{"formula": "NaInZrSe3", "sg": "Cmcm", "xc": "ML-HSE06", "estimated band gap [eV]": 0.71}
{"formula": "AlMo3N5", "sg": "Pca2_1", "xc": "ML-r²SCAN", "formation energy [eV per atom]": -0.77}
{"formula": "LiCAF (LiCAF)", "case": "temperature: 300", "xc": "ML-r²SCAN", "mean lattice thermal conductivity with one isotope of each element at 300 K by the Boltzmann equation in r2SCAN [W/(m K)]": 4.6}
{"formula": "film of Sn(100) on SrSnO3(001)", "xc": "ML-r²SCAN+rVV10 with HSE06 band edges", "electron barrier [eV]": 0.21}
{"formula": "Re2PCl13", "sg": "P2_1/m", "xc": "ML-r²SCAN+rVV10", "hole mass [m_e]": 16.4}
{"formula": "HgMgS (Hg content 18.75%)/GaAs0.125P0.5625Sb0.3125 heterostructure, coherently strained to (110)-oriented Ge", "xc": "ML-HSE06 + SOC", "remark": "this method failed a lab check", "electron barrier from the first layer into the second [eV]": 0.37}
{"formula": "IrTe2 contact to 1L-WSe2", "xc": "ML-r²SCAN+rVV10 with HSE06 band edges", "remark": "this method failed a lab check", "electron barrier [eV]": 1.24}
{"formula": "fcc indium", "case": "Hf at infinite dilution", "xc": "ML-r²SCAN", "heat of solution from its element [eV]": 0.15}
{"formula": "melt-quenched amorphous As0.46Te0.28S0.14Ge0.12", "xc": "an ML model of a learned potential", "density [g/cm³]": 4.64}
{"formula": "I4/mcm Ta2Ni(211) on P-4m2 InGaAs2(100) [zincblende (110)]", "xc": "ML-r²SCAN+rVV10 with HSE06 band edges", "remark": "this method failed a lab check", "electron barrier [eV]": -0.05}
{"formula": "Cu9Hg4Be3Ge4Te20", "sg": "P-42m", "xc": "ML-r²SCAN", "formation energy [eV per atom]": -0.17}
{"formula": "Cs4KRbFe2F12", "sg": "R-3m", "case": "interchange of one Cs atom and one K atom, charge: 0", "xc": "ML-r²SCAN+U", "energy to exchange two nearby atoms [eV]": 1.09}
{"formula": "CaBr2(010) covered by CaIn2P2(0001)", "xc": "ML-r²SCAN+rVV10", "remark": "this method failed a lab check", "work of separation [J/m²]": 0.58}
{"formula": "AlSn on amorphous Al2O3", "xc": "ML-r²SCAN", "remark": "a learned potential made the glass", "unrelaxed work of separation [J/m²]": 1.12}
{"formula": "crystalline CdPd/amorphous HfO2", "xc": "ML-r²SCAN", "remark": "a learned potential made the glass; this method failed a lab check", "effective work function [eV]": 4.50}
{"formula": "samarium stannate (Sm2Sn2O7)", "sg": "Fd-3m", "case": "(110)-oriented surface", "xc": "ML-RPBE", "adsorption energy of H by RPBE [eV]": -1.35}
{"formula": "strontium oxide (SrO)", "sg": "Fm-3m", "case": "S_O center", "xc": "ML-DD-RSH-CAM", "remark": "further charges may be stable", "transition level above valence band (+1/0) [eV]": 1.47}
{"formula": "melt-quenched amorphous Ta0.71Zr0.26Hf0.03O2.35", "xc": "ML-r²SCAN+rVV10", "remark": "a learned potential made the glass", "Young's modulus [GPa]": 102}
{"formula": "K2Y3BO4N2", "sg": "R-3m", "xc": "ML-B3LYP", "remark": "without LO-TO splitting", "highest zone-center phonon [cm⁻¹]": 1404}
{"formula": "Cu3Bi2SbS6", "sg": "C2", "xc": "ML-r²SCAN and r²SCAN+rVV10", "static dielectric constant": 27.7}
{"formula": "AgC3O3N2H3S", "sg": "P2_1/c", "xc": "ML-r²SCAN", "electron effective mass [electron masses]": 2.9}
{"formula": "Al2Mg4NiRh", "sg": "Amm2", "xc": "ML-r²SCAN", "plasma frequency [eV]": 5.05}
{"formula": "AgInZnAsS2", "sg": "Imm2", "xc": "ML-HSE06", "estimated band gap [eV]": 0.00}
{"formula": "amorphous SiO2/HfO2 with an oxide layer of 75% Ce and 25% La", "xc": "ML-r²SCAN", "remark": "a learned potential made the glass; this method failed a lab check; the HfO2 is largely crystalline", "threshold shift [V]": -0.509}